Estimated by a model fitted to DFT

[estimated r2SCAN+rVV10] orthorhombic HfSi2 (010)/orthorhombic Ni2Ge (001): work of separation = 4.37 J/m²
[estimated r2SCAN+rVV10] P4/mmm NbIr(110) on Pbca PdS2(001) (remark: this method failed a lab check: work of separation): work of separation = 2.57 J/m²
[estimated r2SCAN+rVV10] orthorhombic V2C (110)/cubic Li (100): work of separation = 2.08 J/m²
[estimated r2SCAN+rVV10] hexagonal Ta4AlC3 (0001)/rhombohedral KErTe2 (10-14) (remark: this method failed a lab check: work of separation): work of separation = 1.53 J/m²
[estimated r2SCAN+rVV10] tetragonal In (101)/trigonal CaZn2P2 (0001) (remark: this method failed a lab check: work of separation): work of separation = 0.8 J/m²
[estimated r2SCAN+rVV10] hexagonal Tm (10-10)/orthorhombic Na2PtO2 (011) (remark: this method failed a lab check: work of separation): work of separation = 1.33 J/m²
[estimated r2SCAN+rVV10] cubic TaN (100)/rhombohedral B6P (01-12) (remark: this method failed a lab check: work of separation): work of separation = 2.93 J/m²
[estimated r2SCAN+rVV10] cubic Pd (110)/cubic AuZn (110): work of separation = 3.69 J/m²